# Surrogate-model predictions for possibly hypothetical materials

Formula; Symmetry; System; Functional; Remark; Result
CuScSnS3; Cmc21; (100) surface; ML-r²SCAN+rVV10; -; ionization energy 5.08 eV
amorphous Al0.6Zr0.4O0.75N0.64; -; -; ML-r²SCAN with HSE06's shift; "a learned potential made the glass; this method failed a lab check"; estimated Tauc gap 3.60 eV
Na2Zn2Si2O7; Ama2; (110) surface, from the bulk band edges; ML-DFT-r2SCAN; -; ionization energy 6.77 eV
Ca4CoBiTa2O12(010) surface; P1; -; ML-DFT-r2SCAN; -; surface energy 1.17 J/m2